Pt(111) on B-ended ScB2(11−21) (aluminium diboride structure) by ML-r2SCAN+rVV10 (remark: this method failed a lab check) -> ideal work of separation 4.60 J m⁻²